Surrogate-model predictions

The +2 state of the interstitial Co atom in HfO2 (polar orthorhombic) was studied in estimated HSE06, where its energy barrier for diffusion (excluding formation) equals 2.76 eV.
Within estimated r2SCAN, the Sb_Co–V_Co complex in CoSi2 (fluorite-type) is found to have a migration energy of 3 eV.
Ga on F's site next to Y on Ca's site in fluorite CaF2 was studied in ML-HSE06, where its binding energy associated with Ga_F(-1) + Y_Ca(-1) → Ga_F–Y_Ca(-2) equals 0.61 eV.
I on O's site next to a vacancy of O in α-quartz SiO2 was studied in ML-estimated HSE06, where its binding energy of the pair in charge state +1 equals 1.04 eV.
Within estimated HSE06, vacancy-mediated Cl diffusion in La2O3 in P-3m1 (hexagonal, on O's site, paired with a vacancy of O, charge +1) is found to have a diffusion barrier of 1.91 eV.
An interstitial Co atom immediately neighbouring a single O vacancy in corundum (Al2O3) was studied in ML-estimated HSE06, where its binding energy (attraction positive) for v_O(+2) + Co_i(+3) → v_O–Co_i(+5) equals -1.79 eV.
A nearest-neighbor pair of a Sr atom occupying a La site and substitutional Sb on the Al sublattice in rhombohedral LaAlO3 in R-3c was studied in ML-HSE06 (remark: shallow levels aren't counted), where its ε(+1/-1) referenced to the valence band edge equals 3.95 eV.
Beryllium on the carbon site next to a nitrogen atom at an interstitial site in 4H-SiC was studied in surrogate HSE06 (remark: shallow levels aren't counted), where its transition level below conduction band (0/-1) equals 1.29 eV.